a-ZrO₂ with a BiRu overlayer, with 4.5 O/nm² at the interface
functional: ML-DFT (r2SCAN)
remark: a learned potential made the glass
unrelaxed work of separation: 1.73 J/m²

a-ZrO₂ with a crystalline Cd₃Os overlayer
functional: ML-DFT (r2SCAN)
remark: a learned potential made the glass
unrelaxed work of separation: 0.94 J/m²

a-HfO₂ with a Sb₃Ir overlayer, with 2 O/nm² at the interface
functional: ML-DFT (r2SCAN)
remark: a learned potential made the glass
unrelaxed work of separation: 1.28 J/m²

a-HfO₂ with a crystalline Ta₃HfC₄ overlayer
functional: ML-DFT (r2SCAN)
remark: a learned potential made the glass
unrelaxed work of separation: 2.02 J/m²

a-ZrO₂ with a Co₃In overlayer
functional: ML-DFT (r2SCAN)
remark: a learned potential made the glass
unrelaxed work of separation: 0.57 J/m²

a-ZrO₂ with a BeSr overlayer
functional: ML-DFT (r2SCAN)
remark: a learned potential made the glass
unrelaxed work of separation: 3.02 J/m²

a-ZrO₂ with a crystalline MoZr overlayer
functional: ML-DFT (r2SCAN)
remark: a learned potential made the glass
unrelaxed work of separation: 3.94 J/m²

a-SiO₂ with a Zn₃W overlayer
functional: ML-DFT (r2SCAN)
remark: a learned potential made the glass
unrelaxed work of separation: 0.24 J/m²

TaZn on amorphous SiO2
functional: ML-DFT (r2SCAN)
remark: a learned potential made the glass
unrelaxed work of separation: 0.57 J/m²

a-HfO₂ with a crystalline W₃ZrC₄ overlayer, with 4.5 O/nm² at the interface
functional: ML-DFT (r2SCAN)
remark: a learned potential made the glass
unrelaxed work of separation: 3.02 J/m²

Nb3Ba on amorphous SiO2
functional: ML-DFT (r2SCAN)
remark: a learned potential made the glass
unrelaxed work of separation: 2.15 J/m²

a-HfSiO₄ with a BeHf overlayer
functional: ML-DFT (r2SCAN)
remark: a learned potential made the glass
unrelaxed work of separation: 2.93 J/m²

a-SiO₂ with an Ir₃Ti overlayer
functional: ML-DFT (r2SCAN)
remark: a learned potential made the glass
unrelaxed work of separation: 1.11 J/m²

a-Al₂O₃ with an AgCr overlayer
functional: ML-DFT (r2SCAN)
remark: a learned potential made the glass
unrelaxed work of separation: 0.65 J/m²

a-ZrO₂ with a crystalline Nb₃W overlayer
functional: ML-DFT (r2SCAN)
remark: a learned potential made the glass
unrelaxed work of separation: 3.38 J/m²

a-Al₂O₃ with a crystalline IrC overlayer, with 7 O/nm² at the interface
functional: ML-DFT (r2SCAN)
remark: a learned potential made the glass
unrelaxed work of separation: 1.87 J/m²